Values estimated by a neural network for possibly hypothetical materials (not simulated directly).

We ran ML-DFT-r2SCAN on a stack with a mixed oxide of lithium (75%) and calcium (25%) between amorphous SiO2 and amorphous HfO2 (remark: a learned potential made the glass; this method failed a lab check; the HfO2 is largely crystalline) and found that its threshold shift is -0.85 V.

We ran ML-DFT-r2SCAN on a stack with a mixed oxide of lutetium (50%) and protactinium (50%) between amorphous SiO2 and amorphous HfO2 (remark: a learned potential made the glass; this method failed a lab check; the HfO2 is largely crystalline) and found that its threshold shift is -0.09 V.

We ran ML-DFT-r2SCAN on a stack with a mixed oxide of boron (50%) and beryllium (50%) between amorphous SiO2 and amorphous HfO2 (remark: a learned potential made the glass; this method failed a lab check; the HfO2 is largely crystalline) and found that its threshold shift is 0.00 V.

We ran ML-DFT-r2SCAN on a stack with a mixed oxide of rubidium (75%) and carbon (25%) between amorphous SiO2 and amorphous HfO2 (remark: a learned potential made the glass; this method failed a lab check; the HfO2 is largely crystalline) and found that its threshold shift is -1.85 V.

When a stack with a mixed oxide of barium (50%) and thallium (50%) between amorphous SiO2 and amorphous HfO2 is calculated with ML-DFT-r2SCAN (remark: a learned potential made the glass; this method failed a lab check; the HfO2 is largely crystalline), the threshold shift is -1.28 V.

When an amorphous SiO2/HfO2 gate stack with 3.6×10¹⁴ cations/cm² in its UO_x dipole layer is calculated with ML-DFT-r2SCAN (remark: a learned potential made the glass; this method failed a lab check; the HfO2 is largely crystalline), the threshold shift is -0.26 V.

When amorphous SiO2/HfO2 with an oxide layer of 75% Tl and 25% Pa is calculated with ML-DFT-r2SCAN (remark: a learned potential made the glass; this method failed a lab check; the HfO2 is largely crystalline), the threshold shift is -0.91 V.

We ran ML-DFT-r2SCAN on a stack with a mixed oxide of europium (50%) and phosphorus (50%) between amorphous SiO2 and amorphous HfO2 (remark: a learned potential made the glass; this method failed a lab check; the HfO2 is largely crystalline) and found that its threshold shift is -0.41 V.

When a stack with a mixed oxide of beryllium (75%) and titanium (25%) between amorphous SiO2 and amorphous HfO2 is calculated with ML-DFT-r2SCAN (remark: a learned potential made the glass; this method failed a lab check; the HfO2 is largely crystalline), the threshold shift is 0.12 V.

We ran ML-DFT-r2SCAN on amorphous SiO2/HfO2 with an oxide layer of 75% Nd and 25% Ta (remark: a learned potential made the glass; this method failed a lab check; the HfO2 is largely crystalline) and found that its threshold shift is -0.43 V.

When a stack with a mixed oxide of lithium (75%) and carbon (25%) between amorphous SiO2 and amorphous HfO2 is calculated with ML-DFT-r2SCAN (remark: a learned potential made the glass; this method failed a lab check; the HfO2 is largely crystalline), the threshold shift is -0.91 V.

When a stack with a mixed oxide of silver (50%) and niobium (50%) between amorphous SiO2 and amorphous HfO2 is calculated with ML-DFT-r2SCAN (remark: a learned potential made the glass; this method failed a lab check; the HfO2 is largely crystalline), the threshold shift is -0.64 V.